orthorhombic InCs₅P₃H₁₁ in #44 was studied in ML-r²SCAN+rVV10, where its formation energy equals -0.3 eV per atom. Within ML-r²SCAN+rVV10 with HSE06 band edges, monolayer MoSe₂ contacted by Tl(10-10) (remark: this method failed a lab check) is found to have an n-type Schottky barrier of 0.4 eV. Within ML-r²SCAN with HSE06 band edges, In at the As position (In_As) in monoclinic Na₂Ge₃As₃ in #12 (in the growth environment that most promotes this defect) (remark: further charges may be stable) is found to have a defect formation energy E^f for a mid-gap Fermi level of 1.3 eV. melt-quenched amorphous Al₀.₄₅Hf₀.₂₈Sr₀.₁₆Y₀.₁₁Ox was studied in ML-r²SCAN+rVV10 (remark: a learned potential made the glass), where its ΔE_form equals -3.5 eV per atom. Within ML-r²SCAN+rVV10, monolayer MoSSe (Se side down) contacted by Ta₂Se is found to have an unrelaxed work of separation W_sep of 0.3 J/m2. Within ML-r²SCAN, melt-quenched amorphous Fe–C–H (26 at.% Fe, 48 at.% C and 26 at.% H, 2.213 g/cm3) (remark: a learned potential made the glass) is found to have an ε(0) of 12. Within ML-r²SCAN+rVV10 on a learned potential's paths, v_Zn migration in cubic Zn₃Zr₁₀Hf₅Sb₉ in #215 (path: the easiest) is found to have a migration energy ΔEm of 2.0 eV. Within ML-r²SCAN, orthorhombic Nb₂ScB₄ in #71 is found to have a shear modulus of 207 GPa. melt-quenched amorphous Ge–Sb–Te (16 at.% Ge, 54 at.% Sb and 30 at.% Te) was studied in ML-r²SCAN+rVV10 (remark: a learned potential made the glass), where its mass per unit volume equals 5.9 g/cm³. melt-quenched amorphous Al₀.₄₄Si₀.₃₆Y₀.₂Ox was studied in ML-r²SCAN (remark: a learned potential made the glass), where its energy of formation per atom equals -3.2 eV per atom. Within ML-r²SCAN+rVV10, the triclinic C₁₅H₁₀ClNO (1 -1 0) surface in #2 is found to have an ionization energy of 5.3 eV. Within ML-r²SCAN, Pd4Au3Sn in I4/mmm is found to have a plasma frequency ωp of 5.4 eV. Zr(P2S6)2 in I41/a was studied in ML-r²SCAN, where its CBM effective mass equals 3 mₑ. an a-Al₀.₈La₀.₂O₀.₉₁N₀.₃₉/GaN stack was studied in ML-r²SCAN with hybrid band edges (remark: a learned potential made the glass; this method failed a lab check), where its electron injection barrier equals 1.8 eV. Within ML-r²SCAN, a neutral O vacancy in SrCu3MnRu3O12 in R-3 (O-rich) is found to have a formation enthalpy of 3.2 eV. Within ML-r²SCAN, Ni8Ir15GeO32 in Cmm2 is found to have an estimated bandgap of 0.0 eV.